A fitted model's guesses (not simulated directly).

* Ba2SrCd3F12 (R-3m): ML-r2SCAN + spin-orbit coupling conduction spin splitting coefficient α 0.0000 eV Å
* CaMg₃Te₄ (P-3m1): ML-r2SCAN + spin-orbit coupling conduction spin splitting coefficient α 0.0000 eV Å
* BaSr₃Bi₄O₁₂ (P1): ML-r2SCAN + spin-orbit coupling conduction spin splitting coefficient α 0.2795 eV Å
* Ca2MgSe3 (Immm): ML-r2SCAN + spin-orbit coupling conduction spin splitting coefficient α 0.0000 eV Å
* K₁₂Ca₄Mg₂Sn₃Ge₃ (P6₃/m): ML-r2SCAN + spin-orbit coupling conduction spin splitting coefficient α 0.0000 eV Å
* Li2In2Ni2PtO6 (Cm): ML-r2SCAN + spin-orbit coupling conduction spin splitting coefficient α 0.1055 eV Å
* C₈H₁₉AlCl₂N₂ (P2₁): ML-r2SCAN + spin-orbit coupling conduction spin splitting coefficient α 0.0629 eV Å
* AuBi2O4I (P4/mmm): ML-r2SCAN + spin-orbit coupling conduction spin splitting coefficient α 0.0000 eV Å
* GeSiS₄ (P2₁/c): ML-r2SCAN + spin-orbit coupling conduction spin splitting coefficient α 0.0000 eV Å
* Rb₂PdO₂ (Immm): ML-r2SCAN + spin-orbit coupling conduction spin splitting coefficient α 0.0000 eV Å
* Rb₂Tl₂SnCl₆ (C2/m): ML-r2SCAN + spin-orbit coupling conduction spin splitting coefficient α 0.0000 eV Å
* Li4Sn3F10 (C2/c): ML-r2SCAN + spin-orbit coupling conduction spin splitting coefficient α 0.0000 eV Å
* CsKTlCS3 (P21/m): ML-r2SCAN + spin-orbit coupling conduction spin splitting coefficient α 0.0000 eV Å
* Mg₄Si₂O₇(OH)₂ (Cm): ML-r2SCAN + spin-orbit coupling conduction spin splitting coefficient α 0.0172 eV Å
* C10H5IO3 (P-1): ML-r2SCAN + spin-orbit coupling conduction spin splitting coefficient α 0.0000 eV Å
* YTeO₄F (C2/m): ML-r2SCAN + spin-orbit coupling conduction spin splitting coefficient α 0.0000 eV Å
* RbNa₂Al₃Ti₆N₁₂ (P-3m1): ML-r2SCAN + spin-orbit coupling conduction spin splitting coefficient α 0.0000 eV Å
* BaCa₂F₆ (P4₁2₁2): ML-r2SCAN + spin-orbit coupling conduction spin splitting coefficient α 0.0688 eV Å
* Ba2ZrW2N6 (R-3m): ML-r2SCAN + spin-orbit coupling conduction spin splitting coefficient α 0.0000 eV Å
* Zr₆H₁₃CN₁₁O₃ (P6₃/m): ML-r2SCAN + spin-orbit coupling conduction spin splitting coefficient α 0.0000 eV Å
* Ca₃Mg₆Sb₂AsI₉ (P-1): ML-r2SCAN + spin-orbit coupling conduction spin splitting coefficient α 0.0000 eV Å
* Ba₂ZnBr₆ (P2₁/c): ML-r2SCAN + spin-orbit coupling conduction spin splitting coefficient α 0.0000 eV Å
* Bi₁₁MnF₃₆ (C2): ML-r2SCAN + spin-orbit coupling conduction spin splitting coefficient α 0.1703 eV Å
* La₃(GaO₃)S₃ (P-1): ML-r2SCAN + spin-orbit coupling conduction spin splitting coefficient α 0.0000 eV Å